ML-DFT-r2SCAN gives Pa3Ta3As2C4 (P6_3/mmc) a ρλ of 25 ×10⁻¹⁶ Ω m².
ML-DFT-r2SCAN gives Ca2Ir3Si5 (Ibam) a ρλ of 29 ×10⁻¹⁶ Ω m².
ML-DFT-r2SCAN gives RhPt3Sb2 (Ibam) a ρλ of 17 ×10⁻¹⁶ Ω m².
ML-DFT-r2SCAN gives Ni5Si4 (P2_1/m) a ρλ of 16 ×10⁻¹⁶ Ω m².
ML-DFT-r2SCAN predicts that Pd5Pt6In (Immm) has a ρλ of 9 ×10⁻¹⁶ Ω m².
ML-r2SCAN+rVV10 gives Ga24Si14Bi7Sb3 (I4/m) a ρλ of 45 ×10⁻¹⁶ Ω m².
ML-DFT-r2SCAN predicts that NbFePd2 (I4/mmm) has a ρλ of 13 ×10⁻¹⁶ Ω m².
ML-DFT-r2SCAN predicts that N3Si8 (C2/m) has a ρλ of 43 ×10⁻¹⁶ Ω m².
ML-r2SCAN+rVV10 gives CuGa2S4 (P-42m) a ρλ of 28 ×10⁻¹⁶ Ω m².
ML-DFT-r2SCAN predicts that Ce2Sc3Ga2Ir2 (P-62m) has a ρλ of 28 ×10⁻¹⁶ Ω m².
ML-DFT-r2SCAN predicts that Ba2YAu (Fmmm) has a ρλ of 36 ×10⁻¹⁶ Ω m².
ML-DFT-r2SCAN predicts that Hf5Ir6Zn (Immm) has a ρλ of 15 ×10⁻¹⁶ Ω m².
ML-r2SCAN+rVV10 predicts that Ni2MnAlSe4 (I-4) has a ρλ of 52 ×10⁻¹⁶ Ω m².
ML-DFT-r2SCAN predicts that Y6Ge2N (P2_1/c) has a ρλ of 63 ×10⁻¹⁶ Ω m².
ML-DFT-r2SCAN predicts that LaFe4Si4 (I4/m) has a ρλ of 27 ×10⁻¹⁶ Ω m².
ML-DFT-r2SCAN gives YMg2Ga6 (Immm) a ρλ of 21 ×10⁻¹⁶ Ω m².
ML-DFT-r2SCAN gives Cr3Co8Cu4Ir9 (I4/mmm) a ρλ of 12 ×10⁻¹⁶ Ω m².
ML-DFT-r2SCAN predicts that Zr3S (P4/mmm) has a ρλ of 15 ×10⁻¹⁶ Ω m².
ML-DFT-r2SCAN predicts that Hf3ZrN (P31m) has a ρλ of 22 ×10⁻¹⁶ Ω m².
ML-DFT-r2SCAN predicts that La8FeRu5Pt4 (Cmmm) has a ρλ of 28 ×10⁻¹⁶ Ω m².
ML-DFT-r2SCAN predicts that In2Pd4GaSn (Amm2) has a ρλ of 14 ×10⁻¹⁶ Ω m².
ML-r2SCAN+rVV10 gives P3MoTe2Se4S2 (P3m1) a ρλ of 182 ×10⁻¹⁶ Ω m².
ML-DFT-r2SCAN predicts that LiYBi (P2_1/m) has a ρλ of 36 ×10⁻¹⁶ Ω m².
ML-DFT-r2SCAN gives Fe2Cu3Zn (C2/m) a ρλ of 11 ×10⁻¹⁶ Ω m².
ML-DFT-r2SCAN predicts that Ta4W3Ir (Pmmm) has a ρλ of 12 ×10⁻¹⁶ Ω m².
ML-DFT-r2SCAN predicts that PdAg4Ca5 (P-1) has a ρλ of 16 ×10⁻¹⁶ Ω m².
ML-DFT-r2SCAN gives Ni2Rh4GaAl (P4/mmm) a ρλ of 13 ×10⁻¹⁶ Ω m².
ML-DFT-r2SCAN gives ZnPt7Bi2P2 (I4/mmm) a ρλ of 16 ×10⁻¹⁶ Ω m².
ML-DFT-r2SCAN predicts that Mg3Se (Pm-3m) has a ρλ of 14 ×10⁻¹⁶ Ω m².
ML-DFT-r2SCAN gives Y3Mn2Pt3 (C2/m) a ρλ of 27 ×10⁻¹⁶ Ω m².
ML-DFT-r2SCAN gives Ca4Al4Co6SiGe3Rh2 (P4/nmm) a ρλ of 25 ×10⁻¹⁶ Ω m².
ML-DFT-r2SCAN predicts that Si2PdRu6Rh5 (R-3m) has a ρλ of 9 ×10⁻¹⁶ Ω m².